Crystal	Symmetry	Case	Theory	Remark	Result
C2/m Ni3Sn4(100) on P21/c La2SiO5(010)	-	-	ML-r2SCAN+rVV10 with HSE06 band edges	this method failed a lab check	electron barrier 2.47 eV
In0.6875Ga0.3125As0.625P0.375/In0.75Al0.25As on InP(001)	-	-	ML-HSE06 + spin-orbit coupling	this method failed a lab check	electron barrier from the first layer into the second 0.10 eV
Dy<sub>2</sub>TeSe<sub>2</sub>	Immm, #71	Se monovacancy	ML-r2SCAN+rVV10 with HSE06 band edges	further charges may be stable; 4f levels left out	transition level above valence band (+1/0) 1.82 eV
Cd<sub>3</sub>Te<sub>2</sub>S	Cc, #9	N dopant on a S site	ML-r2SCAN+rVV10 with HSE06 band edges	further charges may be stable	transition level above valence band (+1/0) 0.01 eV
Co<sub>5</sub>Ta<sub>6</sub>(110)	Immm, #71	-	ML-DFT (r2SCAN)	-	work function 4.22 eV
Cs<sub>2</sub>RbZrOF<sub>5</sub>	I4mm, #107	-	ML-DFT (r2SCAN)	-	formation energy -3.38 eV/atom
Be3Te8SO16F12	P1	-	ML-HSE06+D3	-	predicted band gap 4.76 eV
BaAuSb<sub>2</sub>(001)	P4/nmm, #129	-	ML-r2SCAN+rVV10	-	surface energy 0.65 J/m2
rhombohedral Y<sub>2</sub>C(0001)/β-BaCu<sub>4</sub>S<sub>3</sub>(010) Schottky contact	-	-	ML-r2SCAN+rVV10 with HSE06 band edges	this method failed a lab check	electron barrier -0.07 eV
SnMoO4	C2/c	(110) surface, from the bulk band edges	ML-r2SCAN+U	-	ionization potential 5.72 eV
BaY<sub>2</sub>CrN<sub>4</sub>	Cmcm, #63	-	ML-DFT (PBEsol)	-	bulk modulus 134 GPa
KAcTiS<sub>4</sub>	P2<sub>1</sub>/m, #11	-	ML-r2SCAN+rVV10	-	electron effective mass 2.17 m_e